According to an ML model of a dielectric-dependent hybrid+SOC, the BaHfxTi1−xO3 (x = 0.75)–BiScO3 heterointerface on BaSnO3(001) (remark: this method failed a lab check) has a hole barrier from the first layer into the second of -0.80 eV.
According to an ML model of a dielectric-dependent hybrid+SOC, the SrZrO3–PbHfO3 heterointerface on KTa0.25Nb0.75O3(001) (remark: this method failed a lab check) has a hole barrier from the first layer into the second of -1.19 eV.
According to an ML model of a dielectric-dependent hybrid+SOC, the PbHfO3–KxNa1−xSbO3 (x = 0.5) heterointerface on BaSn0.25Ti0.75O3(001) (remark: this method failed a lab check) has a hole barrier from the first layer into the second of 1.21 eV.
At the ML model of a dielectric-dependent hybrid+SOC level, the PbGeO3–CaSnO3 heterointerface on SrTiO3(001) (remark: this method failed a lab check) shows a hole barrier from the first layer into the second of 1.52 eV.
At the ML model of a dielectric-dependent hybrid+SOC level, the β-Al1.25In0.25Ga0.5O3–β-(AlxGa1−x)2O3 (x = 0.25) heterointerface on β-In0.25Ga1.75O3(010) (remark: this method failed a lab check) shows a hole barrier from the first layer into the second of -0.23 eV.
According to an ML model of a dielectric-dependent hybrid+SOC, the LaGaO3–PbTiO3 heterointerface on KTaO3(001) (remark: this method failed a lab check) has a hole barrier from the first layer into the second of -1.14 eV.
According to an ML model of a dielectric-dependent hybrid+SOC, the BaxSr1−xTiO3 (x = 0.5)–KTaO3 heterointerface on PbSnO3(001) (remark: this method failed a lab check) has a hole barrier from the first layer into the second of 0.32 eV.
At the ML model of a dielectric-dependent hybrid+SOC level, the BiAlxSc1−xO3 (x = 0.25)–AgSbO3 heterointerface on SrGeO3(001) (remark: this method failed a lab check) shows a hole barrier from the first layer into the second of 0.46 eV.
At the ML model of a dielectric-dependent hybrid+SOC level, the β-AlxIn1−xGaO3 (x = 0.75)–β-(AlxGa1−x)2O3 (x = 0.25) heterointerface on β-In0.25Ga1.75O3(010) (remark: this method failed a lab check) shows a hole barrier from the first layer into the second of -0.07 eV.
According to an ML model of a dielectric-dependent hybrid+SOC, the PbTiO3–BiAlxSc1−xO3 (x = 0.25) heterointerface on SrTiO3(001) (remark: this method failed a lab check) has a hole barrier from the first layer into the second of 0.17 eV.
At the ML model of a dielectric-dependent hybrid+SOC level, the LaGaxSc1−xO3 (x = 0.25)–BiScO3 heterointerface on KNbO3(001) (remark: this method failed a lab check) shows a hole barrier from the first layer into the second of -0.94 eV.
According to an ML model of a dielectric-dependent hybrid+SOC, the NaTaO3–BaxCa1−xTiO3 (x = 0.5) heterointerface on SrTiO3(001) (remark: this method failed a lab check) has a hole barrier from the first layer into the second of -0.57 eV.
At the ML model of a dielectric-dependent hybrid+SOC level, the BaxPb1−xZrO3 (x = 0.5)–KTaxNb1−xO3 (x = 0.75) heterointerface on PbHfO3(001) (remark: this method failed a lab check) shows a hole barrier from the first layer into the second of 0.47 eV.
According to an ML model of a dielectric-dependent hybrid+SOC, the PbSnO3–BaSnxGe1−xO3 (x = 0.5) heterointerface on PbTiO3(001) (remark: this method failed a lab check) has a hole barrier from the first layer into the second of 0.69 eV.
According to an ML model of a dielectric-dependent hybrid+SOC, Sr0.5Pb0.5TiO3/NaTa0.5Sb0.5O3 on Ba0.5Pb0.5TiO3(001) (remark: this method failed a lab check) has a hole barrier from the first layer into the second of 1.54 eV.
At the ML model of a dielectric-dependent hybrid+SOC level, the KTaO3–LaInO3 heterointerface on PbZr0.75Ti0.25O3(001) (remark: this method failed a lab check) shows a hole barrier from the first layer into the second of -0.02 eV.
At the ML model of a dielectric-dependent hybrid+SOC level, the β-(AlxIn1−x)2O3 (x = 0.75)–β-Al1.25In0.5Ga0.25O3 heterointerface on β-Al0.75Ga1.25O3(001) (remark: this method failed a lab check) shows a hole barrier from the first layer into the second of -0.16 eV.
According to an ML model of a dielectric-dependent hybrid+SOC, Ba0.5Sr0.5ZrO3/La0.5Y0.5LuO3 on SrZr0.75Sn0.25O3(001) (remark: this method failed a lab check) has a hole barrier from the first layer into the second of -0.93 eV.
According to an ML model of a dielectric-dependent hybrid+SOC, the β-AlInxGa1−xO3 (x = 0.25)–β-AlGaO3 heterointerface on β-In0.25Ga1.75O3(010) (remark: this method failed a lab check) has a hole barrier from the first layer into the second of -0.08 eV.
At the ML model of a dielectric-dependent hybrid+SOC level, the NaTaO3–Sr0.5Ca0.5Sn0.25Ti0.75O3 heterointerface on SrSn0.25Ti0.75O3(001) (remark: this method failed a lab check) shows a hole barrier from the first layer into the second of -0.19 eV.
At the ML model of a dielectric-dependent hybrid+SOC level, the SrxCa1−xSnO3 (x = 0.5)–BaTiO3 heterointerface on Ba0.5Pb0.5TiO3(001) (remark: this method failed a lab check) shows a hole barrier from the first layer into the second of -1.07 eV.
According to an ML model of a dielectric-dependent hybrid+SOC, β-Al0.75In0.5Ga0.75O3/β-Al0.75In0.25GaO3 on β-AlIn0.25Ga0.75O3(−201) (remark: this method failed a lab check) has a hole barrier from the first layer into the second of 0.26 eV.
According to an ML model of a dielectric-dependent hybrid+SOC, the CaxPb1−xHfO3 (x = 0.5)–PbHfO3 heterointerface on SrZr0.75Hf0.25O3(001) (remark: this method failed a lab check) has a hole barrier from the first layer into the second of 0.15 eV.
At the ML model of a dielectric-dependent hybrid+SOC level, β-Al0.25In0.5Ga1.25O3/β-Al0.75In0.25GaO3 on β-Al0.25Ga1.75O3(010) (remark: this method failed a lab check) shows a hole barrier from the first layer into the second of 0.14 eV.
According to an ML model of a dielectric-dependent hybrid+SOC, the CaSnO3–NaNbO3 heterointerface on Sr0.5Pb0.5Zr0.25Ti0.75O3(001) (remark: this method failed a lab check) has a hole barrier from the first layer into the second of -0.77 eV.
At the ML model of a dielectric-dependent hybrid+SOC level, the LaGaxSc1−xO3 (x = 0.75)–KTaO3 heterointerface on Ba0.5Pb0.5Hf0.25Sn0.75O3(001) (remark: this method failed a lab check) shows a hole barrier from the first layer into the second of -0.07 eV.
According to an ML model of a dielectric-dependent hybrid+SOC, the SrHfO3–LaScO3 heterointerface on PbZr0.25Ti0.75O3(001) (remark: this method failed a lab check) has a hole barrier from the first layer into the second of -0.54 eV.
According to an ML model of a dielectric-dependent hybrid+SOC, the SrSnO3–NaNbxSb1−xO3 (x = 0.75) heterointerface on BaSnO3(001) (remark: this method failed a lab check) has a hole barrier from the first layer into the second of -0.57 eV.
According to an ML model of a dielectric-dependent hybrid+SOC, the β-Al0.25In0.5Ga1.25O3–β-(InxGa1−x)2O3 (x = 0.125) heterointerface on β-AlGaO3(001) (remark: this method failed a lab check) has a hole barrier from the first layer into the second of 0.21 eV.
According to an ML model of a dielectric-dependent hybrid+SOC, Ca0.5Pb0.5Zr0.5Hf0.5O3/KTaO3 on KNbO3(001) (remark: this method failed a lab check) has a hole barrier from the first layer into the second of 1.10 eV.
According to an ML model of a dielectric-dependent hybrid+SOC, CaSnO3/K0.5Na0.5SbO3 on LaScO3(001) (remark: this method failed a lab check) has a hole barrier from the first layer into the second of -0.32 eV.
At the ML model of a dielectric-dependent hybrid+SOC level, β-Al1.5Ga0.5O3/β-Ga2O3 on β-Ga2O3(−201) (remark: this method failed a lab check) shows a hole barrier from the first layer into the second of -0.35 eV.